Machine-learning estimates, not calculations

[estimated HSE06] α-aluminium oxide (No. 167), F–Sn defect pair (F_O–Sn_Al): binding energy Eb (isolated defects minus complex) for (F_O–Sn_Al)[2-] formed from F_O[-] + Sn_Al[-] = 1.99 eV
[ML-HSE06] diamond cubic Si (Fd-3m), Ag on Si's site next to interstitial Si (remark: shallow levels aren't counted): ε(0/-) − Ev = 1.04 eV
[ML-estimated HSE06] monoclinic hafnium dioxide, K–Ni defect pair (Kᵢ–Niᵢ): binding energy Eb (isolated defects minus complex) for (Kᵢ–Niᵢ)[-] formed from Kᵢ[+] + Niᵢ[2-] = 0.89 eV
[estimated HSE06] 4H-carborundum, B–F defect pair (B_C–F_C) (remark: shallow levels aren't counted): ε(2+/0) − Ev = 1.41 eV
[surrogate HSE06] alpha-quartz silicon(IV) oxide, Nb–P defect pair (Nb_Si–P_Si) (remark: shallow levels aren't counted): ε(-/2-) − Ev = 7.06 eV
[surrogate HSE06] wurtzite GaN (P63mc), Te on N's site next to a vacancy of N: binding energy Eb (isolated defects minus complex) for Fermi energy at the conduction band edge = 1.75 eV
[ML-estimated HSE06] hexagonal La2O3 (P-3m1), vacancy of O next to interstitial Na (remark: shallow levels aren't counted): ε(2+/+) − Ev = 3.76 eV
[estimated HSE06] bixbyite indium sesquioxide (No. 206), Re–Ta defect pair (Re_In–Ta_In) (remark: shallow levels aren't counted): ε(4+/3+) − Ev = 1.58 eV